Neural-network predictions for real and hypothetical materials

When the yttrium lanthanum copper germanide Y2LaCu2Ge2 (R-3m) is calculated with ML-r2SCAN+rVV10, the plasma frequency is 2.57 eV. We ran ML-DFT (r2SCAN) on the nickel gold silicide Ni7Au2Si (I4/mmm) and found that its plasma frequency is 4.28 eV. We ran ML-DFT (r2SCAN) on the Be-Au-Al compound Be4AuAl (P4/mmm) and found that its plasma frequency is 6.38 eV. When AuS2Sb2 (Pbam) is calculated with ML-r2SCAN+rVV10, the plasma frequency is 3.10 eV. When La14Hf3Ga7Ni14Ag2Bi7 (P-4m2) is calculated with ML-DFT (r2SCAN), the plasma frequency is 1.88 eV. When SNi3Se8 (Pmm2) is calculated with ML-DFT (r2SCAN), the plasma frequency is 2.56 eV. We ran ML-DFT (r2SCAN) on the barium titanium selenide BaTi2Se5 (P-3m1) and found that its plasma frequency is 1.22 eV. When Se2RuPdSi2 (P-4m2) is calculated with ML-DFT (r2SCAN), the plasma frequency is 1.77 eV. We ran ML-DFT (r2SCAN) on the lanthanum palladium germanide La2Pd3Ge5 (Ibam) and found that its plasma frequency is 3.15 eV. When Sc3RuFe2 (P4/mmm) is calculated with ML-DFT (r2SCAN), the plasma frequency is 4.09 eV. We ran ML-DFT (r2SCAN) on the Rh-Cu-Zn compound Rh4CuZn3 (I4/mmm) and found that its plasma frequency is 5.69 eV. When the titanium zirconium boride Ti2ZrB4 (Immm) is calculated with ML-DFT (r2SCAN), the plasma frequency is 3.99 eV.